Predictions of a model fitted to DFT for real and hypothetical materials (not first-principles results).

With ML-DFT-r2SCAN, we obtain for the Rh$_2$Sb/6H-SiC(000-1) metal-semiconductor junction an interface energy of 0.71 J/m².
With ML-HSEsol, we obtain for ZnBeSe2 in I-42d a static dielectric constant of 8.4.
Calculations on Mg3Au5 in P4/mmm with ML-DFT-r2SCAN yield a shear modulus of 27.8 GPa.
With ML-DFT-r2SCAN, we obtain for HoMn3 in R-3m a bulk modulus of 61 GPa.
Calculations on the interface between lanthanum(001) and diniobium carbide (0001) (anti-CdI2 structure) with ML-r2SCAN+rVV10 (remark: this method failed a lab check) yield a work of separation of 2.76 J/m².
With ML-r2SCAN with hybrid band edges, we obtain for the Al$_{0.6}$Ti$_{0.4}$O$_{1.7}$/ML tungsten disulfide insulator-semiconductor interface (remark: a learned potential made the glass; this method failed a lab check) an electron barrier of 0.77 eV.
Calculations on a neutral Pd vacancy in Ca2Pd2Ga in Fdd2 (Pd-rich) with ML-DFT-r2SCAN yield a formation energy of 1.89 eV.
Calculations on a (10-12)-oriented TiMg$_4$Ca$_7$O$_{12}$ surface in #156 with ML-DFT-r2SCAN yield a surface energy of 0.89 J/m².
With ML-DFT-r2SCAN, we obtain for a neutral cerium vacancy in Zn$_9$Pd$_2$Ce in #141 (Ce-rich conditions) a formation energy of 3.33 eV.
With ML-DFT-HSE06, we obtain for Rb2NaLiS2 in F-43m a predicted band gap of 3.51 eV.
With ML-r2SCAN+rVV10 with HSE06 band edges, we obtain for the interface between silver(111) and yttrium fluoride (111) (β-YF3 structure) an electron barrier of 4.26 eV.
Calculations on BL VMnS with ML-r2SCAN+rVV10 (remark: this method failed a lab check) yield a work of separation of 0.441 J/m².
Calculations on Fe$_3$MnCa$_2$Ba$_2$O$_{12}$ in #6 with ML-DFT-HSE06 yield a predicted band gap of 0.00 eV.
With ML-DFT-r2SCAN, we obtain for Nb3Ir on Cd2SeTe(110) an interface energy of 1.08 J/m².
Calculations on LuLaCs$_2$S$_4$ in #164 with ML-r2SCAN+rVV10 yield a hole mass of 1.44 m_e.
With ML-DFT-HSE06, we obtain for TiHfSi$_2$ in #31 a predicted band gap of 0.00 eV.
With ML-r2SCAN+rVV10, we obtain for AuRuNb in #166 a plasma frequency of 3.66 eV.
With ML-r2SCAN+rVV10, we obtain for BaY2ZnTe5 in Ccce a mean lattice thermal conductivity with one isotope of each element at 300 K by the Boltzmann equation in r2SCAN of 1.10 W/(m K).
With ML-r2SCAN+rVV10, we obtain for Ga$_{54}$Sn$_{14}$Sb$_{32}$ amorphous alloy (remark: a learned potential made the glass) a density of 5.90 g/cm³.
Calculations on a substitutional nitrogen impurity at the sulfur site in MoWS$_4$ in #38 with ML-r2SCAN+rVV10 with HSE06 band edges (remark: further charges may be stable) yield a transition level above valence band (0/-1) of 0.15 eV.
With ML-r2SCAN+rVV10, we obtain for BL Sn$_2$Bi$_2$Te$_5$ (remark: this method failed a lab check) a work of separation of 0.319 J/m².
Calculations on Zn$_2$CdAs$_2$ in #137 with ML-r2SCAN+rVV10 yield a hole mass of 0.36 m_e.
With ML-DFT-r2SCAN, we obtain for a neutral tantalum vacancy in Ta$_3$TeC$_2$ in #194 (Ta-rich conditions) a formation energy of 1.23 eV.
Calculations on palladium(100)/ML zirconium trisulfide with ML-r2SCAN+rVV10 with HSE06 band edges (remark: this method failed a lab check) yield an electron barrier of 0.46 eV.